# Approximate values from a learned model for possibly hypothetical materials

With ML-r²SCAN, we obtain for Ta3Nb3SbMo (space group R3) a plasma frequency of 3.02 eV. Calculations on rhombohedral B1 Se1 Ta1 (space group R-3m) with ML-r²SCAN yield a plasma frequency of 2.75 eV. Calculations on Ba2Mg7Al12 (space group P-6) with ML-r²SCAN yield a plasma frequency of 3.48 eV. With ML-r²SCAN, we obtain for tetragonal Mn4 Ru3 W1 (space group I4_1/acd) a plasma frequency of 3.14 eV. With ML-r²SCAN, we obtain for rhombohedral Ga8 Si1 (space group R-3) a plasma frequency of 9.30 eV. Calculations on TiPtCuIn (space group F-43m) with ML-r²SCAN yield a plasma frequency of 2.64 eV. Calculations on tetragonal Al14 Co1 (space group P4_2/mnm) with ML-r²SCAN yield a plasma frequency of 5.53 eV. Calculations on tetragonal Hf2 Pd2 Zr1 (space group P4/mbm) with ML-r²SCAN yield a plasma frequency of 2.80 eV. Calculations on monoclinic Hg1 La2 N1 Pt1 (space group P2_1/m) with ML-r²SCAN yield a plasma frequency of 2.78 eV. With ML-r²SCAN, we obtain for rhombohedral Ag1 Al1 Cu2 Sc4 (space group R-3m) a plasma frequency of 3.87 eV. With ML-r²SCAN, we obtain for trigonal Ag2 Ba1 Cu5 F24 Y2 (space group P-31m) a plasma frequency of 0.53 eV. Calculations on CaCo2Sn9 (space group P-6) with ML-r²SCAN yield a plasma frequency of 2.80 eV. Calculations on orthorhombic Mn3 Ta2 Ti3 (space group Immm) with ML-r²SCAN yield a plasma frequency of 4.41 eV. With ML-r²SCAN, we obtain for CeSi2Ge2Ir12Pt2 (space group P4/nmm) a plasma frequency of 3.45 eV. Calculations on tetragonal Au3 Ga4 La1 Sc1 Sr3 (space group P4/mmm) with ML-r²SCAN yield a plasma frequency of 3.87 eV. Calculations on monoclinic Bi4 Pt3 (space group C2/m) with ML-r²SCAN+rVV10 yield a plasma frequency of 5.11 eV. Calculations on Mg2NiZn3 (space group R-3m) with ML-r²SCAN yield a plasma frequency of 5.63 eV. With ML-r²SCAN, we obtain for tetragonal Ca1 Ga2 Pt4 (space group P4_2/mnm) a plasma frequency of 4.44 eV. Calculations on Y2Co2Al (space group Immm) with ML-r²SCAN yield a plasma frequency of 2.84 eV. With ML-r²SCAN, we obtain for tetragonal Cu2 Rh1 Zr1 (space group I-4m2) a plasma energy in r2SCAN of 4.59 eV. Calculations on rhombohedral Al9 Re8 Yb3 (space group R-3m) with ML-r²SCAN yield a plasma frequency of 1.96 eV. Calculations on monoclinic Mo1 V3 W1 (space group C2/m) with ML-r²SCAN yield a plasma frequency of 5.59 eV. Calculations on monoclinic Ca6 Ir21 Rh15 Tl2 (space group C2/m) with ML-r²SCAN yield a plasma frequency of 2.95 eV. With ML-r²SCAN, we obtain for hexagonal titanium mononitride (space group P-6m2) a plasma frequency of 2.26 eV. With ML-r²SCAN, we obtain for orthorhombic Ge1 Ir1 Si2 Ti4 (space group Cmm2) a plasma frequency of 2.77 eV. Calculations on cubic Ba1 Sc1 Sn2 (space group Fm-3m) with ML-r²SCAN yield a plasma frequency of 4.24 eV. With ML-r²SCAN, we obtain for La5Ga2Si2 (space group Cmce) a plasma frequency of 1.82 eV. With ML-r²SCAN, we obtain for BaAu11Si (space group C2/m) a plasma frequency of 4.42 eV. Calculations on cubic Ru8 Si7 V1 (space group Pm-3m) with ML-r²SCAN yield a plasma frequency of 3.67 eV. With ML-r²SCAN, we obtain for tetragonal Ag4 Co5 Sb3 Si1 Sn1 (space group I4mm) a plasma frequency of 3.33 eV. Calculations on Sm3Pd4Sb4 (space group Immm) with ML-r²SCAN yield a plasma energy in r2SCAN of 2.60 eV. Calculations on orthorhombic Ge5 Rh6 Y1 (space group Cmmm) with ML-r²SCAN yield a plasma frequency of 3.87 eV.